{"compound": "CaBi2 contact on 4H-SiC(0001)", "method": "ML-r2SCAN with HSE06 band edges", "remark": "this method failed a lab check", "electron barrier [eV]": 1.33}
{"compound": "ScRh contact on β-Ga2O3(010)", "method": "ML-r2SCAN with HSE06 band edges", "remark": "this method failed a lab check", "electron barrier [eV]": 0.05}
{"compound": "CaAl2 on 3C-SiC(001)", "method": "ML-r2SCAN with HSE06 band edges", "remark": "this method failed a lab check", "electron barrier [eV]": 0.36}
{"compound": "Cu3Se2 contact on 6H-SiC(0001)", "method": "ML-r2SCAN with HSE06 band edges", "remark": "this method failed a lab check", "electron barrier [eV]": 0.78}
{"compound": "RuSb contact on diamond(100)", "method": "ML-r2SCAN with HSE06 band edges", "remark": "this method failed a lab check", "electron barrier [eV]": 4.47}
{"compound": "ZrW2 contact on Si(100)", "method": "ML-r2SCAN with HSE06 band edges", "remark": "this method failed a lab check", "electron barrier [eV]": 0.29}
{"compound": "NbB2 contact on AlGaN2(0001)", "method": "ML-r2SCAN with HSE06 band edges", "remark": "this method failed a lab check", "electron barrier [eV]": 2.62}
{"compound": "HfB2 contact on Si(100)", "method": "ML-r2SCAN with HSE06 band edges", "remark": "this method failed a lab check", "electron barrier [eV]": 0.40}
{"compound": "VCoSi contact on AlGaN2(000-1)", "method": "ML-r2SCAN with HSE06 band edges", "remark": "this method failed a lab check", "electron barrier [eV]": 1.89}
{"compound": "HfC on 6H-SiC(0001)", "method": "ML-r2SCAN with HSE06 band edges", "remark": "this method failed a lab check", "electron barrier [eV]": 1.13}
{"compound": "MoNi4 contact on GaN(000-1)", "method": "ML-r2SCAN with HSE06 band edges", "remark": "this method failed a lab check", "electron barrier [eV]": 1.24}
{"compound": "NiP on diamond(111)", "method": "ML-r2SCAN with HSE06 band edges", "remark": "this method failed a lab check", "electron barrier [eV]": 4.34}
{"compound": "SrGe contact on H-terminated diamond(111)", "method": "ML-r2SCAN with HSE06 band edges", "remark": "this method failed a lab check", "electron barrier [eV]": 3.08}
{"compound": "MoNi3 contact on 3C-SiC(100)", "method": "ML-r2SCAN with HSE06 band edges", "remark": "this method failed a lab check", "electron barrier [eV]": 0.70}
{"compound": "PtGa2 contact on diamond(100)", "method": "ML-r2SCAN with HSE06 band edges", "remark": "this method failed a lab check", "electron barrier [eV]": 4.75}
{"compound": "NbPt2 contact on Ga2AsP(001)", "method": "ML-r2SCAN with HSE06 band edges", "remark": "this method failed a lab check", "electron barrier [eV]": 1.04}